ML estimates (not simulated directly):

- CaSb₂O₆ (P-31m, #162), point defect Ga_{Sb}: ML-r2SCAN with HSE06 band edges (remark: further charges may be stable) transition level above valence band (0/-1) 1.93 eV
- Ba₄In₂Te₂Se₅ (P4/mbm, #127), point defect Ti_{In}: ML-r2SCAN+rVV10 with HSE06 band edges (remark: further charges may be stable) transition level above valence band (0/-1) 2.27 eV
- ScPSe₃S (P-1, #2), point defect Br_{Se}: ML-r2SCAN+rVV10 with HSE06 band edges (remark: further charges may be stable) transition level above valence band (0/-1) 1.34 eV
- CuP15 (P-1), Ga on P's site: ML-r2SCAN+rVV10 with HSE06 band edges (remark: further charges may be stable) transition level above valence band (0/-1) 0.77 eV
- InTiO₃ (C2/m, #12), point defect Vac_{O}: ML-DD-RSH-CAM (remark: further charges may be stable) transition level above valence band (0/-1) 2.84 eV
- Ni₃TeO₆ (R-3, #148), point defect F_{O}: ML-hybrid DFT (HSE06) (remark: further charges may be stable) transition level above valence band (0/-1) 3.11 eV
- NaAlSiO4 (I-4), interstitial O: ML-r2SCAN with HSE06 band edges (remark: further charges may be stable) transition level above valence band (0/-1) 3.52 eV
- BeAl₂GeN₄ (I-42m, #121), point defect In_{Be}: ML-hybrid DFT (HSE06) (remark: further charges may be stable) transition level above valence band (0/-1) 4.48 eV